Surrogate-model predictions

ML-predicted HSE06 predicts that Sn on B's site next to interstitial C in cubic BAs (F-43m) has a binding energy of the complex for Sn_B⁺¹ + C_i⁰ → (Sn_B-C_i)⁺¹ (energy released on pairing) of 0.22 eV.
ML-HSE06 predicts that substitutional phosphorus on the nitrogen site complexed with substitutional aluminum on the silicon site (PN–AlSi) in Si2N2O (Cmc2_1) (remark: shallow levels aren't counted) has an E(+1/0) - E_VBM of 1.29 eV.
ML-HSE06 predicts that Mg on C's site next to interstitial N in C (Fd-3m) has a binding energy of the complex for Mg_C⁻² + N_i⁰ → (Mg_C-N_i)⁻² (energy released on pairing) of 1.37 eV.
surrogate r²SCAN predicts that Ge migration by the interstitial mechanism in SiO2 (P3221) (α-quartz, charge -2) has a migration barrier of 0.95 eV.
surrogate r²SCAN gives diffusion of germanium-site fluorine via germanium vacancies in Ge (-1 charge state) a migration barrier of 1.44 eV.
ML-predicted HSE06 gives substitutional carbon on the calcium site complexed with substitutional barium on the calcium site (CCa–BaCa) in fluorite CaF2 a binding energy of the complex for Ba_Ca⁰ + C_Ca⁺² → (Ba_Ca-C_Ca)⁺² (energy released on pairing) of 0.57 eV.
ML-predicted HSE06 predicts that an interstitial manganese atom complexed with an interstitial cobalt atom (Mn_i–Co_i) in rutile SnO2 (P4_2/mnm) has a binding energy of the complex for Co_i⁺² + Mn_i⁺³ → (Co_i-Mn_i)⁺⁵ (energy released on pairing) of -1.66 eV.
estimated HSE06 predicts that substitutional titanium on the silicon site complexed with substitutional antimony on the silicon site (TiSi–SbSi) in 4H-SiC has a binding energy of the complex for Sb_Si⁺¹ + Ti_Si⁰ → (Sb_Si-Ti_Si)⁺¹ (energy released on pairing) of 0 eV.
ML-predicted HSE06 gives substitutional nickel on the germanium site complexed with substitutional niobium on the germanium site (NiGe–NbGe) in α-quartz GeO2 a binding energy of the complex for Nb_Ge⁺¹ + Ni_Ge⁰ → (Nb_Ge-Ni_Ge)⁺¹ (energy released on pairing) of 0.31 eV.
surrogate HSE06 gives substitutional yttrium on the aluminum site complexed with substitutional oxygen on the nitrogen site (YAl–ON) in AlN a binding energy of the complex for O_N⁺¹ + Y_Al⁰ → (O_N-Y_Al)⁺¹ (energy released on pairing) of 0.54 eV.
surrogate r²SCAN predicts that diffusion of interstitial arsenic in ZnTe (+3 charge state) has a migration barrier of 1.05 eV.
estimated HSE06 gives an interstitial lithium atom complexed with an interstitial cobalt atom (Li_i–Co_i) in monoclinic HfO2 a binding energy of the complex for Co_i⁺¹ + Li_i⁺¹ → (Co_i-Li_i)⁺² (energy released on pairing) of -0.07 eV.